# Neural-network predictions for possibly hypothetical materials (not calculations)

1. HfC(001) with a Sb(0001) overlayer: ML-r2SCAN+rVV10 (remark: this method failed a lab check) work of separation 0.70 J/m²
2. MoN-ended MoN(11−20) with a Zr(0001) overlayer: ML-r2SCAN+rVV10 (remark: this method failed a lab check) work of separation 4.74 J/m²
3. Mo(110) on HfGeO4(112) (scheelite structure): ML-r2SCAN+rVV10 (remark: this method failed a lab check) work of separation 2.52 J/m²
4. V2C(111) with a W(110) overlayer: ML-r2SCAN+rVV10 (remark: this method failed a lab check) work of separation 4.68 J/m²
5. Ta2O5(111) with a TiN(001) overlayer: ML-r2SCAN+rVV10 (remark: this method failed a lab check) work of separation 1.27 J/m²
6. ZnWO4(010) with an Al(001) overlayer: ML-r2SCAN+rVV10 (remark: this method failed a lab check) work of separation 0.95 J/m²
7. PbO(001) with a Sn(100) overlayer: ML-r2SCAN+rVV10 (remark: this method failed a lab check) work of separation 0.36 J/m²
8. YAlO3(010) with a Ni(111) overlayer: ML-r2SCAN+rVV10 (remark: this method failed a lab check) work of separation 2.14 J/m²
9. BeAl2O4(100) with a TiN(001) overlayer: ML-r2SCAN+rVV10 (remark: this method failed a lab check) work of separation 1.34 J/m²
10. Y(0001) on N-ended Ta2N(11−21) (ε-Fe2N structure): ML-r2SCAN+rVV10 (remark: this method failed a lab check) work of separation 3.14 J/m²
11. BiOCl(001) with a Ni(111) overlayer: ML-r2SCAN+rVV10 (remark: this method failed a lab check) work of separation 0.52 J/m²
12. MoC(10−11) with a Cu(001) overlayer: ML-r2SCAN+rVV10 (remark: this method failed a lab check) work of separation 3.28 J/m²
13. MoSi-ended Mo5Si3(110) with a Sn(100) overlayer: ML-r2SCAN+rVV10 (remark: this method failed a lab check) work of separation 2.44 J/m²
14. HfN(110) with an Al3Sc(111) overlayer: ML-r2SCAN+rVV10 (remark: this method failed a lab check) work of separation 2.96 J/m²
15. Y2Si2O7(110) with an AgMg(110) overlayer: ML-r2SCAN+rVV10 (remark: this method failed a lab check) work of separation 0.88 J/m²
16. BaO(110) with an In(101) overlayer: ML-r2SCAN+rVV10 (remark: this method failed a lab check) work of separation 1.11 J/m²
17. BaWO4(001) with a Cr(110) overlayer: ML-r2SCAN+rVV10 (remark: this method failed a lab check) work of separation 1.29 J/m²
18. O-ended PdCoO2(0001) with a Mg(0001) overlayer: ML-r2SCAN+rVV10 (remark: this method failed a lab check) work of separation 4.16 J/m²
19. Ga(010) on BP(110) (zinc blende structure): ML-r2SCAN+rVV10 (remark: this method failed a lab check) work of separation 1.85 J/m²
20. VN(110) with a Sb(0001) overlayer: ML-r2SCAN+rVV10 (remark: this method failed a lab check) work of separation 1.16 J/m²
21. ZrSi(210) with an Ag(001) overlayer: ML-r2SCAN+rVV10 (remark: this method failed a lab check) work of separation 2.10 J/m²
22. brookite-structured TiO2(110) with a Pb(001) overlayer: ML-r2SCAN+rVV10 (remark: this method failed a lab check) work of separation 0.50 J/m²
23. ZrN(001) with a Re(0001) overlayer: ML-r2SCAN+rVV10 (remark: this method failed a lab check) work of separation 3.20 J/m²
24. CuPd(110) on BaO(110) (rock salt structure): ML-r2SCAN+rVV10 (remark: this method failed a lab check) work of separation 1.30 J/m²